Surrogate-model predictions

- Fd-3m YRh2(111) on F-43m BeSe(110): estimated r2SCAN+rVV10 (remark: this method failed a lab check: work of separation) work of separation 1.5 J/m²